* HfNiAl5 in P4/mmm: ML-r²SCAN Drude plasma energy (maximum over directions) 5.80 eV
* Ba5In3O12F in P63: ML-r2SCAN+U basal-plane hole effective mass 10.7 m₀